Machine-learning estimates, not calculations

| Compound | System | Theory | Migration barrier [eV] |
|---|---|---|---|
| rutile O$_2$Ti | interstitial fluorine diffusion, q=+1 | ML-predicted DFT-r2SCAN | 1.55 |
| rhombohedral LiO$_3$Ta | interstitial nitrogen diffusion, q=-1 | surrogate DFT-r2SCAN | 0.88 |